Source of all values: a machine-learned model estimating the named method's output, not calculations or measurements. Some random noise has been added.

This section concerns the interface between Sn(100) and LiF(001) (rock salt structure) containing 0.38 ML of F (remark: not checked against measurements), whose film-substrate work of separation (including relaxation, with the impurity remaining on the surface where it is more stable) in ML-r2SCAN is about 0.16 J/m².
According to ML-HSE06, the trapping energy (energy released when the neutral cluster binds one more neutral interstitial) for an extra Li atom between lattice sites added to a complex of one vacancy and two Sn on adjoining lattice sites in germanium equals 1.1 eV.
What does ML-HSE06 give for the pairing energy (isolated neutral defects minus neutral pair, positive if bound) of SiGe containing H on the Ge sublattice and Mg occupying one Si site as nearest neighbours? 2.3 eV.
The value we adopt for the ML-r2SCAN solute segregation energy (energy with the dopant at its preferred interface site less that with it in the semiconductor) of the Pt interstitial at the interface of amorphous Sc0.9Hf0.1O1.55 on Si(001) (remark: an idealized interface; a learned potential made the glass) is -0.12 eV.
With the ML-HSE06 functional, the association energy (energy released on pairing, with all species neutral) for the nearest-neighbour configuration of substitutional As on the N site and one Nb atom in an interstitial position in AlN works out to 1.6 eV.
The relaxed interfacial work of separation for Mo(110) on Sr-ended orthorhombic perovskite-type SrHfO3(010) with C at 6.0 atoms per nm² trapped beneath the film (remark: this method failed a lab check: a work of adhesion's change between two substrates), according to ML-r2SCAN+rVV10, is 0.7 J/m².
The short answer is that the ML-r2SCAN interface segregation energy for N at a site normally held by Si at the junction of amorphous TaYO4 and Si(001) (remark: an idealized interface; a learned potential made the glass) is about -0.9 eV.
The ML-r2SCAN+rVV10 number for the relaxed interfacial work of separation of Tl(0001) on ruthenium diboride-type OsB2(110) with Cl at 6.7 atoms per nm² where the two meet (remark: this method has passed no lab check, and failed one on pairs that react) is 0.4 J/m2.
For reference, the ML-HSE06 neutral-pair binding energy (positive when the pair is more stable than its separate neutral parts) for the Si_Al substitutional defect paired with Mo on the Al sublattice at nearest-neighbour distance in Al2O3 (R-3c) is 0.98 eV.
For a vacant site bordered by one Mg in substitutional positions in germanium after capturing interstitial O (remark: all defects neutral), we find the ML-HSE06 interstitial trapping energy to be about 1.71 eV.
Modelling the La/Ge(111) interface with a single Al atom replacing Ge (remark: an idealized interface) with ML-r2SCAN, one finds that the interface segregation energy is -1.6 eV.
Result for Cr at an interstitial site at the interface of amorphous TiO2 on Si(001) (remark: an idealized interface; a learned potential made the glass), ML-r2SCAN level, interfacial segregation energy: -0.26 eV.
